# Values estimated by a neural network for materials that may not exist (not simulated directly)

With ML-DFT (r2SCAN), we obtain for NbTeU₂ (space group P4/mmm) a volume-specific absorption cross-section σ_abs/V of a small sphere in H₂O (400–700 nm) of 11.5 μm²/μm³.
With ML-r2SCAN+U, we obtain for UIr2C7 (space group Cmcm) a volume-specific absorption cross-section σ_abs/V of a small sphere in H₂O (400–700 nm) of 13.4 μm²/μm³.
Calculations on Au₂Hf₄Ni₈Y (space group P6/mmm) with ML-DFT (r2SCAN) yield a volume-specific absorption cross-section σ_abs/V of a small sphere in H₂O (400–700 nm) of 14.1 μm²/μm³.
With ML-DFT (r2SCAN), we obtain for Co₄NbNi (space group P1) a volume-specific absorption cross-section σ_abs/V of a small sphere in H₂O (400–700 nm) of 10.4 μm²/μm³.
Calculations on C₃Fe₈Mg₄NNi₄ (space group P2/m) with ML-DFT (r2SCAN) yield a volume-specific absorption cross-section σ_abs/V of a small sphere in H₂O (400–700 nm) of 16.7 μm²/μm³.
Calculations on Al2MoRu3 (space group Cmmm) with ML-DFT (r2SCAN) yield a volume-specific absorption cross-section σ_abs/V of a small sphere in H₂O (400–700 nm) of 7.13 μm²/μm³.
Calculations on IrSi₂Y₂ (space group Immm) with ML-DFT (r2SCAN) yield a volume-specific absorption cross-section σ_abs/V of a small sphere in H₂O (400–700 nm) of 15.4 μm²/μm³.
With ML-DFT (r2SCAN), we obtain for C₂Rh₅Ti₂Zr (space group P4/mbm) a volume-specific absorption cross-section σ_abs/V of a small sphere in H₂O (400–700 nm) of 9.5 μm²/μm³.
Calculations on Nb2NiGe2 (space group P4/mbm) with ML-DFT (r2SCAN) yield a volume-specific absorption cross-section σ_abs/V of a small sphere in H₂O (400–700 nm) of 12.1 μm²/μm³.
Calculations on Ga₂LaLi (space group Pnma) with ML-DFT (r2SCAN) yield a volume-specific absorption cross-section σ_abs/V of a small sphere in H₂O (400–700 nm) of 14.6 μm²/μm³.
With ML-DFT (r2SCAN), we obtain for NTa₅Y₃ (space group P6₃/mcm) a volume-specific absorption cross-section σ_abs/V of a small sphere in H₂O (400–700 nm) of 14.5 μm²/μm³.
Calculations on NiRh₂Sr₃ (space group P4/mmm) with ML-DFT (r2SCAN) yield a volume-specific absorption cross-section σ_abs/V of a small sphere in H₂O (400–700 nm) of 26.3 μm²/μm³.
With ML-DFT (r2SCAN), we obtain for GaPPd₆Sc₂ (space group P6̄2c) a volume-specific absorption cross-section σ_abs/V of a small sphere in H₂O (400–700 nm) of 14.2 μm²/μm³.
Calculations on GaPd₃Y₂Zn₄ (space group P4̄m2) with ML-DFT (r2SCAN) yield a volume-specific absorption cross-section σ_abs/V of a small sphere in H₂O (400–700 nm) of 28.3 μm²/μm³.
With ML-DFT (r2SCAN), we obtain for AgAu5Ga2 (space group Pbam) a volume-specific absorption cross-section σ_abs/V of a small sphere in H₂O (400–700 nm) of 20.0 μm²/μm³.
With ML-r2SCAN+rVV10, we obtain for NiSb₃Sr₂ (space group Pmm2) a volume-specific absorption cross-section σ_abs/V of a small sphere in H₂O (400–700 nm) of 17.0 μm²/μm³.
Calculations on Y3Mg3Zn2Sc (space group P-62m) with ML-DFT (r2SCAN) yield a volume-specific absorption cross-section σ_abs/V of a small sphere in H₂O (400–700 nm) of 25.0 μm²/μm³.
Calculations on La2Pd4InAl (space group P-3m1) with ML-DFT (r2SCAN) yield a volume-specific absorption cross-section σ_abs/V of a small sphere in H₂O (400–700 nm) of 23.9 μm²/μm³.
Calculations on Zr3Pd2Sr (space group P4/mmm) with ML-DFT (r2SCAN) yield a volume-specific absorption cross-section σ_abs/V of a small sphere in H₂O (400–700 nm) of 24.0 μm²/μm³.
Calculations on Ca₂Ga₅Hf₂Ir₄Zn₃ (space group P4̄m2) with ML-DFT (r2SCAN) yield a volume-specific absorption cross-section σ_abs/V of a small sphere in H₂O (400–700 nm) of 15.6 μm²/μm³.
Calculations on CaLaY₂ (space group P4mm) with ML-DFT (r2SCAN) yield a volume-specific absorption cross-section σ_abs/V of a small sphere in H₂O (400–700 nm) of 24.9 μm²/μm³.
Calculations on FePt₄Rh₄ (space group I4/mmm) with ML-DFT (r2SCAN) yield a volume-specific absorption cross-section σ_abs/V of a small sphere in H₂O (400–700 nm) of 8.77 μm²/μm³.
Calculations on Ni₃RhZn₂ (space group P6₃/mmc) with ML-DFT (r2SCAN) yield a volume-specific absorption cross-section σ_abs/V of a small sphere in H₂O (400–700 nm) of 16.3 μm²/μm³.
With ML-DFT (r2SCAN), we obtain for La₃NaOS₃ (space group R3m) a volume-specific absorption cross-section σ_abs/V of a small sphere in H₂O (400–700 nm) of 9.9 μm²/μm³.